# Learned estimates of DFT results for real and hypothetical materials (not first-principles results)

| Formula | Space group | Case | Method | Remark | Result |
|---|---|---|---|---|---|
| BeCd8In6SO17 | P4/nmm | - | ML-HSE06 hybrid DFT | - | ε$_{inf}$ 4.47 |
| TiW (110) [bcc (110)] contact to Si$_3$Ge (110) [diamond structure (100)] | - | - | ML-r²SCAN+rVV10 with HSE06 band edges | this method failed a lab check | n-type barrier height 0.36 eV |
| Cu16Hg7CdGe8S32 | Cm | - | ML-r2SCAN meta-GGA | - | formation energy per atom -0.39 eV/atom |
| TiW | Pm-3m | (211) surface | ML-DFT (PBEsol) | - | work function Φ 3.98 eV |
| Ca4Te4Ir3Os3C10 | P-4 | - | ML-r2SCAN meta-GGA | - | formation energy per atom -0.22 eV/atom |
| Mg$_4$Al$_2$N | I4$_1$/amd, tetragonal | one aluminum and one magnesium atom with their lattice sites swapped, charge: 0 | ML-r2SCAN meta-GGA | - | formation energy of a pair of neighbouring anti-site defects 0.85 eV |
| Cs$_2$Ag$_2$PaSe$_4$ | C2/m, monoclinic | T = 300 K | ML-r²SCAN+rVV10 | - | lattice thermal conductivity κ$_l$ in the absence of isotopic disorder 0.79 W/(m K) |
| YVO$_4$ (100)/V$_2$O$_5$ (001) heterostructure | - | - | ML-r²SCAN+rVV10 with HSE06 band edges | - | valence-band edge of YVO$_4$ above that of V$_2$O$_5$ 1.55 eV |
| In$_x$Ga$_{1-x}$P (x = 0.4375)/In$_x$Al$_{1-x}$Sb (x = 0.1875) heterostructure (substrate: In$_{0.1875}$Al$_{0.8125}$Sb(001)) | - | - | ML-HSE06 + SOC | this method failed a lab check | conduction-band edge of In$_{0.1875}$Al$_{0.8125}$Sb above that of In$_{0.4375}$Ga$_{0.5625}$P 1.17 eV |
| Sr$_3$Sn$_2$O$_7$ (100)/MgMoN$_2$ (0001) heterostructure | - | - | ML-r²SCAN+rVV10 with HSE06 band edges | - | valence-band edge of Sr$_3$Sn$_2$O$_7$ above that of MgMoN$_2$ -4.39 eV |
| Al$_3$Sc (111) on top of Sc$_2$Si$_2$O$_7$ (110) | - | - | ML-r²SCAN+rVV10 with HSE06 band edges | - | n-type barrier height 1.51 eV |
| SrLi6BeV2O10 | C2 | - | ML-r²SCAN+rVV10 | - | modulus of rigidity (G) 42.8 GPa |